| compound | symmetry | method | remark | result |
|---|---|---|---|---|
| monoclinic InGe2 | C2/m | ML-HSE06+D3 | - | energy of formation 0.1 eV per atom |
| Ni2In on AlGaN2(0001) | - | ML-r2SCAN | - | interface energy 1.1 J/m² |
| hexagonal Ga3Pt2La(10-10) | P6/mmm | an ML model of the study of adsorption in HSE06 (starting from r²SCAN's structures) | - | adsorption energy of N by HSE06 -0.7 eV |
| HfCr2O8 | C2/m | ML-r²SCAN+rVV10 | - | mean lattice thermal conductivity with one isotope of each element at 300 K by the Boltzmann equation in r2SCAN 1.9 W/(m K) |
| aluminum lanthanum hafnium oxide glass (La/(Al+La+Hf) = 0.3, Hf/(Al+La+Hf) = 0.29) | - | ML-r²SCAN+rVV10 | a learned potential made the glass | Young's modulus 113 GPa |
| LaCeHg2P2O2 | P4mm | ML-r2SCAN | - | estimated band gap 0.0 eV |
| ThO2(111) covered by Sr(10-11), coincidence cell 2 | - | ML-r²SCAN+rVV10 | this method failed a lab check | work of separation 0.6 J/m² |
| orthorhombic Be2SiO4 | Imma | ML-r2SCAN | - | static permittivity 8 |
| K3Y3US8 | R-3m | ML-HSE06 | - | electronic permittivity 4.2 |
| orthorhombic InK2RbAs2 | Ibam | ML-r2SCAN | - | hole mass 1.6 m_e |
| monoclinic CuZnMnF6(21-1) | C2/m | ML-r²SCAN+rVV10 | - | ionization potential 6.5 eV |
| tetragonal Ir2Co6Ga4Gd(113) | P4/nmm | ML-r2SCAN | - | surface energy 1.8 J/m² |